## Y₂NiIrAl₄ intermetallic in Amm2, No. 38
ML-DFT (r2SCAN) results
plasma frequency: 3.88 eV

## Sr₆MgGa₈Co₂ intermetallic in C2/m, No. 12
ML-DFT (r2SCAN) results
plasma frequency: 2.03 eV

## CoNiIr₄Pt₁₀Rh₄ in P4mm, No. 99
ML-DFT (r2SCAN) results
plasma frequency: 5.14 eV

## CaIn₂Sn₂ intermetallic in Cmcm, No. 63
ML-DFT (r2SCAN) results
plasma frequency: 5.96 eV

## Cd₅Po₃Sb₃As₂Se₂ in P2₁/c, No. 14
ML-DFT (r2SCAN) results
plasma frequency: 0.95 eV

## Y₃Ag₂Al intermetallic in P4/mmm, No. 123
ML-DFT (r2SCAN) results
plasma frequency: 3.63 eV

## Sc₅SiTe₅ in C2/m, No. 12
ML-DFT (r2SCAN) results
plasma frequency: 2.43 eV

## ZrCu₁₂In₃ intermetallic in P1, No. 1
ML-DFT (r2SCAN) results
plasma frequency: 3.75 eV

## U₃Si₂C₂ in I4/mmm, No. 139
ML-DFT (r2SCAN) results
plasma frequency: 1.81 eV

## SrTiGa₅Pd₈Au₆ in R3, No. 146
ML-DFT (r2SCAN) results
plasma frequency: 3.06 eV

## Y2Rh4AlTi3 in P-4m2
ML-DFT (r2SCAN) results
plasma frequency: 2.83 eV

## CeZn₃SiPt₅ in Pbam, No. 55
ML-DFT (r2SCAN) results
plasma frequency: 3.25 eV